According to ML-r2SCAN meta-GGA, Cu₃MgSe₂S₂ (space group C2) has an interband ε2 (5 eV) of 4.24.